Machine-learning estimates, not calculations

{"compound": "Cmcm BaPd(010) on P42/mnm TaO2(100)", "method": "surrogate r2SCAN+rVV10", "work of separation W_sep [J m-2]": 1}
{"compound": "ScAl3 (100)/NbRu (110)", "method": "surrogate r2SCAN+rVV10", "work of separation W_sep [J m-2]": 4}
{"compound": "CdO (100)/Ag2BaSnSe4 (001)", "method": "surrogate r2SCAN+rVV10", "work of separation W_sep [J m-2]": 0.5}
{"compound": "CuSe2 (101)/cubic CuI (100)", "method": "surrogate r2SCAN+rVV10", "remark": "this method failed a lab check: work of separation", "work of separation W_sep [J m-2]": 0.5}